Neural-network predictions for known or invented materials (not calculations).

| compound | symmetry | system | functional | remark | result |
|---|---|---|---|---|---|
| MgZn2Cd2Se5 | I-4m2 | (001) surface, from the bulk band edges | ML-r2SCAN+rVV10 | - | VBM depth below vacuum 5.7 eV |
| NaClO4·2H2O | P-1 | - | ML-r2SCAN+rVV10 | without LO-TO splitting | highest-frequency Γ mode without LO–TO splitting 3775 cm⁻¹ |
| Ba2AsN3 | C2/m | (131)-oriented surface, from the bulk band edges | ML-r2SCAN | - | VBM depth below vacuum 3.0 eV |
| AlAs/Cd0.375Mg0.625S0.75Se0.25 heterojunction, coherently strained to (001)-oriented HgTe | - | - | ML-HSE06+SOC | this method failed a lab check | conduction-band edge of the second layer above that of the first layer 0.0 eV |
| FeGe/AlN (10-10) interface | - | - | ML-r2SCAN | - | interfacial energy 2.6 J m⁻² |
| Ba2H2Se | P-3m1 | - | ML-r2SCAN+rVV10 | - | shear modulus μ 20 GPa |
| Y2SiB2O8 | P21 | (12-1)-oriented surface | ML-r2SCAN+U | - | surface energy per unit area 1.1 J m⁻² |
| WCrO6 | P21/c | - | ML-r2SCAN | - | total (electronic + ionic) dielectric constant 23 |
| amorphous Si37Al36Y16Ti11 oxide | - | - | ML-r2SCAN | a learned potential made the glass | predicted bandgap with tail states 3.4 eV |
| Al0.1875Ga0.8125As0.3125Sb0.6875/GaPSb (81.25% Sb) heterojunction, coherently strained to (001)-oriented GaSb | - | - | ML-HSE06+SOC | this method failed a lab check | valence-band edge of the first layer above that of the second layer -0.1 eV |
| AlNi5Ge | P4/mmm | - | ML-LDA | - | compression modulus 206 GPa |
| Ta2AlC/ZnO (10-10) interface | - | - | ML-r2SCAN | - | interfacial energy -1.7 J m⁻² |
| FrK3Cd4Rh4Se12 | P-1 | (01-1) surface | ML-r2SCAN | - | surface energy per unit area 0.4 J m⁻² |
| RhAl3S6 | R3 | (10-11)-oriented surface | ML-r2SCAN | - | VBM depth below vacuum 6.1 eV |
| PbSrBaGe3O9 | P-1 | (001)-oriented surface | ML-r2SCAN | - | VBM depth below vacuum 5.5 eV |
| Hf2ScKO6 | P21/m | - | ML-PBE0 | - | ε_inf 3.4 |